This document contains no calculations or measurements, only machine-learned estimates of what each named method would give. Some random noise has been added.

With ML-r2SCAN, the best-site segregation energy for the VIr (relaxed from COD 2310206)/Si(111) interface with H at an interstitial site (remark: an idealized interface) is -1.4 eV.
Entry for N-ended ε-Fe2N-type Ta2N(11-21) covered first with 13.7 H atoms per square nanometre and then with Mo(110) (remark: this method has passed no lab check, and failed one on pairs that react): ML-r2SCAN+rVV10 relaxed separation work (lower of the values for leaving the impurity on the film or on the substrate) = about 2.46 J/m2.
Evaluating the pair binding energy (neutral charge states, negative if unbound) for one S atom in place of a host O atom next to an extra Zr atom between lattice sites in polar orthorhombic HfO2 with ML-HSE06 gives about 0.3 eV.
If ML-HSE06 is used for an interstitial C atom bound to the vacancy-centred B2V cluster in silicon, the resulting incremental binding energy (separate cluster and interstitial minus the combined complex, all neutral) is 4.3 eV.
We consider Pb(111) on rhombohedral trifluoride-type AlF3(01-12) with a sheet density of 1.0e15 H atoms per cm² trapped beneath the film (remark: this method failed a lab check: a work of adhesion's change between two substrates), for which the ML-r2SCAN+rVV10 work of separation is about 0.53 J/m2.
Next is Pd(001) deposited over 8.5e14 S atoms per square centimetre on MoO2(100) (tugarinovite structure) (remark: not checked against measurements), where ML-r2SCAN puts the film-substrate work of separation (including relaxation, with the impurity remaining on the surface where it is more stable) at about 0.62 J/m2.
Property: segregation energy (best interface site versus semiconductor bulk, negative values favour pile-up); system: an interface between Mo2C and SiGe(001) containing substitutional Bi (remark: an idealized interface); ML-r2SCAN value: -1.1 eV.
We consider a complex of substitutional Zr and one S atom in an interstitial position at nearest-neighbour separation in germanium, for which the ML-HSE06 pair binding energy (energy of the isolated neutral defects minus that of the neutral pair) is about 1.92 eV.
This section concerns the 1NN complex of one Pt atom in place of a host Si atom with Sb substituting for Ge in SiGe, whose neutral complex binding energy in ML-HSE06 is 1.3 eV.
ML-HSE06 | the Ru interstitial added to a vacancy whose nearest neighbours include three Ga in Si (Fd-3m) | trapping energy (energy released when the neutral cluster binds one more neutral interstitial) | about 1.7 eV
Method: ML-r2SCAN; property: separation energy per unit area (after relaxation, impurity kept on the side that minimizes the energy); structure: an interface holding a sheet density of 3.5e14 Cl atoms per cm² between Cr(110) and Fe2P-type Pd2Si(10-11) (remark: not checked against measurements); value: 1.24 J/m².
With exchange and correlation described by ML-HSE06, the trapping energy (energy released when the neutral cluster binds one more neutral interstitial) for Cu at an interstitial site attached to the vacancy-centred B4V cluster in silicon is about 1.86 eV.
If you need the binding energy (drop in energy from two distant neutral defects to one neutral pair) for a single Cr atom replacing Al paired with substitutional Re on the Al site at nearest-neighbour distance in zinc-blende AlAs, ML-HSE06 gives about 0.8 eV.
The binding energy (separated minus paired, all defects neutral) obtained with ML-HSE06 for Cl substituting for Ge and one Li atom in place of a host Ge atom side by side in Ge is about 2.8 eV.
